Estimated by a model fitted to DFT

Ca (110) grown on AlInN₂ (010) [wurtzite (10-10)]
functional: estimated r2SCAN+rVV10
remark: this method failed a lab check: work of separation
work of separation: 2.6 J/m²

V₂B₃ (010) grown on Cu₂CdGeTe₄ (001)
functional: estimated r2SCAN+rVV10
remark: this method failed a lab check: work of separation
work of separation: 2.1 J/m²

Na (110) grown on Nb₃B₂ (111)
functional: estimated r2SCAN+rVV10
work of separation: 1.6 J/m²

Fm-3m Ni(100) on P-3m1 PtS2(0001)
functional: estimated r2SCAN+rVV10
remark: this method failed a lab check: work of separation
work of separation: 2.3 J/m²

Pm-3m Ti3AlN(110) on I4/mmm Pt2Si(101)
functional: estimated r2SCAN+rVV10
work of separation: 4.2 J/m²

interface between Fe (110) and Sc₂Si₂O₇ (110) (thortveitite structure)
functional: estimated r2SCAN+rVV10
remark: this method failed a lab check: a work of adhesion's change between two substrates
work of separation: 1.2 J/m²

P63/mmc MnSb(10-11) on I4/mmm Th2N2Te(101)
functional: estimated r2SCAN+rVV10
remark: this method failed a lab check: work of separation
work of separation: 1.6 J/m²

Ti (0001) grown on InTe (111)
functional: estimated r2SCAN+rVV10
work of separation: 2.5 J/m²

hexagonal Co (0001) grown on MgO₂H₂ (0001)
functional: estimated r2SCAN+rVV10
remark: this method failed a lab check: work of separation
work of separation: 0.4 J/m²

HfB₂ (0001) grown on CaHBr (001)
functional: estimated r2SCAN+rVV10
remark: this method failed a lab check: work of separation
work of separation: 0.4 J/m²

MoSi₂ (001) grown on Ba₃SnO (111)
functional: estimated r2SCAN+rVV10
work of separation: 1.9 J/m²

trigonal GeO₂ (101̄0) grown on Gd₃GaO₆ (110)
functional: estimated r2SCAN+rVV10
work of separation: 2.5 J/m²

Ag (110) grown on NaLuS₂ (101̄4)
functional: estimated r2SCAN+rVV10
remark: this method failed a lab check: work of separation
work of separation: 0.9 J/m²

NiSi₂ (110) grown on Al (110)
functional: estimated r2SCAN+rVV10
work of separation: 2.1 J/m²

hexagonal CdS (112̄0) grown on AlF₃ (011̄2)
functional: estimated r2SCAN+rVV10
work of separation: 0.9 J/m²

interface between Fe (110) and IrO₂ (100) (rutile structure)
functional: estimated r2SCAN+rVV10
remark: this method has passed no lab check, and failed one on pairs that react
work of separation: 3.9 J/m²